# Neural-network predictions

Ca2Ag3Zn intermetallic [Cm], (101) facet | ML-r2SCAN | work function: 3.2 eV
lanthanum aluminum oxide La4Al2O [I4/mmm], (001) facet | ML-r²SCAN+rVV10 | work function: 2.6 eV
BaZrOs3ZnGa3(101) surface [Pmmn] | ML-r2SCAN | work function: 3.3 eV
thorium manganese germanide Th4Mn7Ge6 [Im-3m], (110) facet | ML-r2SCAN | work function: 3.5 eV
ZrZn4Sr3 intermetallic [I4/mmm], (103) facet | ML-r2SCAN | work function: 2.8 eV
LaAuIn6 [P4/mmm], (103) surface | ML-PBEsol | work function: 4.1 eV
Y2Ag5Zn12 [R-3m], (10-14) surface | ML-r2SCAN | work function: 4.0 eV
vanadium silicide V2Si [I4/mmm], (114) facet | ML-r2SCAN | work function: 4.2 eV